Machine-learning estimates, not calculations

estimated r²SCAN+rVV10 predicts that Ni$_{2}$In$_{3}$(01$\bar{1}$1)/ZrN(100) has a work of separation W$_{sep}$ of 1.55 J m-2.

estimated r²SCAN+rVV10 predicts that F-43m GaAs(100) on F-43m SiGe(110) has a work of separation W$_{sep}$ of 2.19 J m-2.

estimated r²SCAN+rVV10 predicts that Nb$_{3}$Sn(110)/Ca$_{2}$GeO$_{4}$(010) (remark: this method failed a lab check: work of separation) has a work of separation W$_{sep}$ of 1.45 J m-2.

estimated r²SCAN+rVV10 predicts that LaSeF(10$\bar{1}$4)/Ba$_{3}$In$_{2}$O$_{6}$(001) has a work of separation W$_{sep}$ of 0.98 J m-2.

estimated r²SCAN+rVV10 gives Y$_{4}$C$_{5}$(100)/PtGe(001) a work of separation W$_{sep}$ of 2.33 J m-2.

estimated r²SCAN+rVV10 predicts that Fm-3m Li3Sb(110) on I-42d ZnSiAs2(110) has a work of separation W$_{sep}$ of 1.01 J m-2.

estimated r²SCAN+rVV10 gives Im-3m K(110) on Fm-3m K2Se(110) (remark: this method failed a lab check: work of separation) a work of separation W$_{sep}$ of 0.3 J m-2.

estimated r²SCAN+rVV10 gives Cr$_{3}$C$_{2}$(001)/LaRh$_{2}$(100) a work of separation W$_{sep}$ of 3.85 J m-2.

estimated r²SCAN+rVV10 gives MoP(0001)/HfRu(100) a work of separation W$_{sep}$ of 5.02 J m-2.

estimated r²SCAN+rVV10 gives Pd$_{3}$Sn(111)/Ti(10$\bar{1}$1) a work of separation W$_{sep}$ of 3.96 J m-2.

estimated r²SCAN+rVV10 predicts that Pm-3m Sc3InN(110) on I4/mcm CuAl2(211) has a work of separation W$_{sep}$ of 2.3 J m-2.

estimated r²SCAN+rVV10 predicts that Fm-3m Al(111) on Pbcm CaNb2O4(010) (remark: this method failed a lab check: work of separation) has a work of separation W$_{sep}$ of 1.01 J m-2.

estimated r²SCAN+rVV10 gives CuAl(10$\bar{1}$)/Ta$_{2}$AlC(0001) a work of separation W$_{sep}$ of 4.06 J m-2.

estimated r²SCAN+rVV10 predicts that LaZn(110)/Bi$_{2}$Se$_{3}$O$_{10}$(100) (remark: this method failed a lab check: work of separation) has a work of separation W$_{sep}$ of 2.57 J m-2.

estimated r²SCAN+rVV10 predicts that Pd$_{7}$Se$_{2}$(10$\bar{1}$)/SrPd$_{2}$(100) has a work of separation W$_{sep}$ of 2.83 J m-2.

estimated r²SCAN+rVV10 predicts that CaZn$_{2}$As$_{2}$(10$\bar{1}$1)/tetragonal BaTiO$_{3}$(100) has a work of separation W$_{sep}$ of 1.21 J m-2.

estimated r²SCAN+rVV10 predicts that Fe(110)/ZrRu(100) has a work of separation W$_{sep}$ of 4.32 J m-2.

estimated r²SCAN+rVV10 predicts that the Os(0001)–TiB(101) (FeB type) interface (remark: this method has passed no lab check, and failed one on pairs that react) has a work of separation W$_{sep}$ of 4.55 J m-2.

estimated r²SCAN+rVV10 gives MoC(10$\bar{1}$0)/ZnSnAs$_{2}$(100) (remark: this method failed a lab check: work of separation) a work of separation W$_{sep}$ of 1.71 J m-2.

estimated r²SCAN+rVV10 predicts that Be(10$\bar{1}$0)/TiW(100) [bcc (100)] has a work of separation W$_{sep}$ of 4.01 J m-2.

estimated r²SCAN+rVV10 predicts that Cu$_{2}$MgSiSe$_{4}$(010)/Dy$_{2}$O$_{2}$Te(101) has a work of separation W$_{sep}$ of 0.64 J m-2.

estimated r²SCAN+rVV10 gives monoclinic MoO$_{2}$(10$\bar{1}$)/NbIr$_{3}$(111) a work of separation W$_{sep}$ of 2.79 J m-2.

estimated r²SCAN+rVV10 predicts that CaAg(001)/SrMg(100) has a work of separation W$_{sep}$ of 1.4 J m-2.

estimated r²SCAN+rVV10 gives P-3m1 Sc2C(0001) on P42/mnm MoO2(101) a work of separation W$_{sep}$ of 3.99 J m-2.

estimated r²SCAN+rVV10 predicts that ZrW$_{2}$(111)/TmIn$_{3}$(111) has a work of separation W$_{sep}$ of 3.67 J m-2.

estimated r²SCAN+rVV10 predicts that NiSb(10$\bar{1}$1)/AlInAs$_{2}$(100) [zincblende (110)] (remark: this method failed a lab check: work of separation) has a work of separation W$_{sep}$ of 1.47 J m-2.

estimated r²SCAN+rVV10 gives TiTc(100)/cubic ZnS(110) (remark: this method failed a lab check: work of separation) a work of separation W$_{sep}$ of 2.3 J m-2.

estimated r²SCAN+rVV10 predicts that Fd-3m YPt2(111) on I4/mmm K2MgH4(001) (remark: this method failed a lab check: work of separation) has a work of separation W$_{sep}$ of 0.97 J m-2.

estimated r²SCAN+rVV10 predicts that Fm-3m Cu(111) on Fm-3m Li3Sb(110) (remark: this method failed a lab check: work of separation) has a work of separation W$_{sep}$ of 1.68 J m-2.

estimated r²SCAN+rVV10 predicts that ZrGe$_{2}$(010)/CsPbCl$_{3}$(100) (remark: this method failed a lab check: work of separation) has a work of separation W$_{sep}$ of 0.93 J m-2.

estimated r²SCAN+rVV10 predicts that AuSn$_{4}$(001)/TaN(11$\bar{2}$0) [P$\bar{6}$m2] has a work of separation W$_{sep}$ of 2.13 J m-2.

estimated r²SCAN+rVV10 predicts that the CuZn(110)–MgB$_{2}$(10$\bar{1}$1) (aluminium diboride type) interface (remark: this method has passed no lab check, and failed one on pairs that react) has a work of separation W$_{sep}$ of 2.42 J m-2.